Task: estimate the ML-r²SCAN+rVV10 with HSE06 band edges result for P63/m Ca5P3O12F(0001) on Pm-3m K3AuO(110).
Answer: valence band offset of Ca₅P₃O₁₂F with respect to K₃AuO -3.4 eV